All results below come from a machine-learned surrogate that estimates what the named method would give; none is a calculation or measurement. Some random noise has been added.

The surrogate HSE06 result for the neutral complex binding energy of a defect pair in Ge with the P_Ge substitutional defect next to Na on the Ge sublattice is about 2.16 eV.
With the surrogate HSE06 functional, the pair binding energy for the Zn_i defect next to substitutional Mg on the Si site in SiGe, ordered as zinc blende (the real alloy is random) (remark: all defects neutral) works out to 2.4 eV.
If surrogate HSE06 is used for a complex of the Fe_i defect and one Si atom in place of a host Ge atom at nearest-neighbour separation in Ge (Fd-3m), the resulting pair stabilization energy (energy saved by combining two neutral defects into a neutral complex) is 0.31 eV.
Estimated interstitial-to-cluster binding energy for the complex formed when a single Al interstitial joins the dopant-decorated vacancy C3V in germanium (remark: all defects neutral) (surrogate HSE06): 6.3 eV.
As for a single Ru interstitial with Au substituting for Ge as its nearest neighbour in SiGe (F-43m) (remark: all defects neutral), the pairwise binding energy with surrogate HSE06 comes out at about 1.0 eV.
If surrogate HSE06 is used for Mg on the Si sublattice and one C atom in place of a host Si atom in adjacent positions in the SiGe, ordered as zinc blende (the real alloy is random) lattice, the resulting binding energy (drop in energy from two distant neutral defects to one neutral pair) is about 0.1 eV.
Applied to a vacancy with one Bi and three S on neighbouring lattice sites in Si (Fd-3m), surrogate HSE06 gives the total binding energy (fully separated minus clustered, neutral charge states throughout) as about 10.0 eV.
Within surrogate HSE06, the association energy (energy released on pairing, with all species neutral) for a vacancy and substitutional Sc on the Si site side by side in silicon comes to about 3.3 eV.
[surrogate HSE06] The pairwise binding energy for the nearest-neighbour configuration of the Au-on-Ge substitution and In on the Ge sublattice in Ge (Fd-3m) (remark: all defects neutral) is 0.4 eV.
Note that the surrogate HSE06 defect-pair binding energy (all species neutral, positive for attraction) for the Au_i defect paired with Cd at a site normally held by Ge at nearest-neighbour distance in SiGe is 1.88 eV.
The predicted binding energy (cost of moving the two defects far apart, all species neutral) for the nearest-neighbour pair of the W_Ge substitutional defect and one Pd atom in place of a host Ge atom in SiGe, ordered as zinc blende (the real alloy is random), using surrogate HSE06, is about 0.92 eV.
Going by surrogate HSE06, the pair binding strength (energy by which the neutral pair lies below its separate neutral constituents) for the La_Si substitutional defect and the Mn-on-Ge substitution in adjacent positions in the SiGe, ordered as zinc blende (the real alloy is random) lattice should be about 1.7 eV.
What does surrogate HSE06 give for the pair binding energy of germanium with a single Br atom replacing Ge sitting right next to the P-on-Ge substitution (remark: all defects neutral)? 1.4 eV.
The surrogate HSE06 prediction for the full dissociation energy (cost of separating the cluster into a vacancy and individual dopants, all neutral) of the Be2SbV cluster in Ge is about 2.6 eV.
Question: For germanium containing interstitial Ta attached to the vacancy-centred Zn2V cluster, what is the neutral-interstitial binding energy in surrogate HSE06? Answer: 2.28 eV.
The predicted neutral-pair binding energy for one Zn atom in place of a host Ge atom paired with Sb occupying one Si site at nearest-neighbour distance in SiGe, ordered as zinc blende (the real alloy is random), using surrogate HSE06, is about 2.0 eV.
According to surrogate HSE06, the binding energy (drop in energy from two distant neutral defects to one neutral pair) for a defect pair in SiGe, ordered as zinc blende (the real alloy is random) with one Ag atom in place of a host Si atom next to the Nb_i defect equals about 1.6 eV.
